an ML model of a dielectric-dependent hybrid + spin-orbit coupling predicts that CaSnO3/Ca0.5Pb0.5ZrO3 on Sr0.5Ca0.5Zr0.75Ti0.25O3(001) (remark: this method failed a lab check) has an E<sub>c</sub>(Ca<sub>0.5</sub>Pb<sub>0.5</sub>ZrO<sub>3</sub>) - E<sub>c</sub>(CaSnO<sub>3</sub>) of 1.38 eV.
ML-r2SCAN, from the Fermi surface gives AlCo<sub>2</sub>Sc<sub>4</sub> (I4/mmm, #139) an average plasma frequency of 2.52 eV.
ML-DFT-r2SCAN gives Ba and Ge on each other's sites in LiBaGe2 (Pnma) (charge: 0) a ΔE for site exchange of a nearby atom pair of 3.60 eV.
ML-DFT-r2SCAN predicts that LaMgSbO (P4/nmm) has an electron effective mass of 0.47 mₑ.
ML-r2SCAN with HSE06 band edges predicts that a barium-on-oxygen antisite in ordered Ba<sub>0.2</sub>Ca<sub>0.8</sub>O (I4/m, #87) (in the growth limit that most favours this defect) (remark: further charges may be stable) has a ΔH<sub>f</sub> (E<sub>F</sub> = E<sub>VBM</sub> + E<sub>g</sub>/2) of 4.00 eV.
ML-r2SCAN+rVV10 gives V2Se3S (P4/mmm) a ΔE<sub>f</sub> of -0.80 eV per atom.
ML-r2SCAN+rVV10 predicts that amorphous Y53La30Mo17 oxide (remark: a learned potential made the glass) has a modulus of elasticity in tension of 91 GPa.
ML-DFT-r2SCAN predicts that the Ru_O + O_Ru antisite pair in O<sub>6</sub>RuY<sub>2</sub> (C2/c, #15) (charge: 0) has a ΔE for site exchange of a nearby atom pair of 6.28 eV.
ML-r2SCAN+rVV10 with HSE06 band edges predicts that Pnma SrY<sub>2</sub>O<sub>4</sub>(001) with an Ia-3 AgSbF<sub>6</sub>(110) overlayer has an E<sub>v</sub>(AgSbF<sub>6</sub>) - E<sub>v</sub>(SrY<sub>2</sub>O<sub>4</sub>) of -1.27 eV.
ML-r2SCAN+rVV10 predicts that Rb2TaPb3Cl2F13 (I4/mmm) has an electron effective mass of 3.6 mₑ.
ML-DFT-HSE06 predicts that CsLaHgS3 (Cmcm) has a clamped-ion dielectric permittivity ε(∞) of 4.66.
ML-DFT-r2SCAN predicts that glassy SiTaAlON (26.1 at.% Si, 7.5 at.% Ta, 2.1 at.% Al, 44.3 at.% O and 19.9 at.% N) (remark: a learned potential made the glass) has an estimated band gap including tail states of 2.48 eV.
ML-DFT-r2SCAN predicts that HfO<sub>4</sub>Rb<sub>2</sub>Zn (I-4, #82) has an estimated electronic band gap of 3.59 eV.
ML-DFT-r2SCAN predicts that a (100)-oriented surface of Ni<sub>7</sub>Sb<sub>11</sub>Sn<sub>3</sub>Sr<sub>2</sub> (Pmm2, #25) has a work function of 4.22 eV.
an ML model of a learned potential gives glassy Se-Si (33 at.% Si, balance Se) a specific mass of 3.01 g cm⁻³.
ML-DFT-r2SCAN predicts that Mg2SnS4 (Pnma) has a hole effective mass of 1.43 mₑ.